Estimates for ideal, clean interfaces

Hf5Si3(10-10)/Ga2Se3(010)
functional: ML-estimated r²SCAN+rVV10
remark: this method failed a lab check: work of separation
separation work: 2.47 J m⁻²

Pm-3n Mo3Si(100) on P63/mmc InSe(0001)
functional: ML-estimated r²SCAN+rVV10
remark: this method failed a lab check: work of separation
separation work: 1.81 J m⁻²

V2C(010)/BaAg5(0001)
functional: ML-estimated r²SCAN+rVV10
separation work: 2.25 J m⁻²

CuS(0001)/Ca2Pt3O8(0001)
functional: ML-estimated r²SCAN+rVV10
remark: this method failed a lab check: work of separation
separation work: 1.2 J m⁻²

I4/m Ti5Se4(100) on P6/mmm LaZn5(0001)
functional: ML-estimated r²SCAN+rVV10
separation work: 1.28 J m⁻²

V2C(110)/BaMgF4(010)
functional: ML-estimated r²SCAN+rVV10
remark: this method failed a lab check: work of separation
separation work: 1.19 J m⁻²

Pt2Te3(0001)/RuGa2(001)
functional: ML-estimated r²SCAN+rVV10
remark: this method failed a lab check: work of separation
separation work: 1.17 J m⁻²

Pm-3m ScPd3(110) on Cmce KO(110)
functional: ML-estimated r²SCAN+rVV10
remark: this method failed a lab check: work of separation
separation work: 1.01 J m⁻²

Pd3Sn(111)/Fe3Al(100)
functional: ML-estimated r²SCAN+rVV10
separation work: 3.15 J m⁻²

ZrSiSe(001)/β-W(111)
functional: ML-estimated r²SCAN+rVV10
separation work: 2.01 J m⁻²

TiSi(110)/SiO2(001) (I-42d)
functional: ML-estimated r²SCAN+rVV10
remark: this method failed a lab check: work of separation
separation work: 2.14 J m⁻²

Nb5N6(0001)/SrGa4(112)
functional: ML-estimated r²SCAN+rVV10
separation work: 1.91 J m⁻²

PrMg2(111)/KCl(100)
functional: ML-estimated r²SCAN+rVV10
remark: this method failed a lab check: work of separation
separation work: 0.32 J m⁻²

Pb(111) on TiAl-ended Ti3AlC(111) (antiperovskite structure)
functional: ML-estimated r²SCAN+rVV10
remark: this method has passed no lab check, and failed one on pairs that react
ideal work of separation (W_sep): 2.15 J m⁻²

P-6m2 LiPd(0001) on Pnnm Zr2Se(010)
functional: ML-estimated r²SCAN+rVV10
separation work: 2.96 J m⁻²

MoP(10-11)/Mg2NF(100)
functional: ML-estimated r²SCAN+rVV10
remark: this method failed a lab check: work of separation
separation work: 1.37 J m⁻²

Mo3B2(201)/RbErS2(10-14)
functional: ML-estimated r²SCAN+rVV10
remark: this method failed a lab check: work of separation
separation work: 1.29 J m⁻²

Sb2Te(0001)/SrPd5(10-10)
functional: ML-estimated r²SCAN+rVV10
separation work: 2.42 J m⁻²

ZrTe(10-11)/PbS(110)
functional: ML-estimated r²SCAN+rVV10
remark: this method failed a lab check: work of separation
separation work: 1.56 J m⁻²

AuSn(0001)/Cr2AlC(0001)
functional: ML-estimated r²SCAN+rVV10
separation work: 3.31 J m⁻²

LiF(100)/SiSe2(010)
functional: ML-estimated r²SCAN+rVV10
separation work: 0.17 J m⁻²

SrNb4O6(001)/AuZn(100)
functional: ML-estimated r²SCAN+rVV10
separation work: 1.35 J m⁻²

P-6m2 MoP(0001) on Pnma Pd3B(001)
functional: ML-estimated r²SCAN+rVV10
separation work: 4.01 J m⁻²

Co2FeAl(110)/HoTl(100)
functional: ML-estimated r²SCAN+rVV10
separation work: 3.23 J m⁻²